Formula  Method  Remark  Work of interfacial separation [J/m2]
Fm-3m HfN(100) on Pnnm NiSb2(110)  ML-r2SCAN+rVV10  this method failed a lab check  1.80
P-6m2 MoC(10-10) on Pnna GeAsSe(001)  ML-r2SCAN+rVV10  this method failed a lab check  0.55